- Fr6Zr3SnI2O16 (Imm2): ML-r²SCAN+rVV10 hole mass 2.04 m_e
- Al11ReB12Rh12 (R-3m): ML-DFT (r2SCAN) bulk modulus 218 GPa
- MnAuAl2 (R-3m), neutral vacant Mn site (Va_Mn), Mn-rich: ML-DFT (r2SCAN) formation energy 0.56 eV
- Eu7Er8NbTe16 (R-3m): ML-r²SCAN+rVV10 shear modulus 31.2 GPa
- a-ScO1.09In0.27 deposited on gallium nitride: ML-r²SCAN with hybrid band edges (remark: a learned potential made the glass; this method failed a lab check) electron barrier 0.71 eV
- glassy aluminum silicon strontium magnesium oxide (Al0.35Si0.24Sr0.21Mg0.2O1.415): an ML model of a learned potential density 3.15 g/cm³
- amorphous Ni51As34La15 oxide: ML-r²SCAN+rVV10 (remark: a learned potential made the glass) formation energy -2.03 eV/atom
- amorphous SiO2/HfO2 with an oxide layer of 75% Pm and 25% Ga: ML-DFT (r2SCAN) (remark: a learned potential made the glass; this method failed a lab check; the HfO2 is largely crystalline) threshold shift -0.436 V
- Ca2PbGeTe4 (Pm): ML-r²SCAN+rVV10 shear modulus 21.4 GPa
- glassy silicon potassium zinc oxide (Si0.57K0.32Zn0.11O1.41): ML-r²SCAN+rVV10 (remark: a learned potential made the glass) density 2.47 g/cm³
- MgBe2O3(310) (Cmc2_1): ML-DFT (r2SCAN) surface energy 1.39 J/m²
- AgPTeS (Cm): ML-hybrid DFT (HSE06) estimated band gap 0.84 eV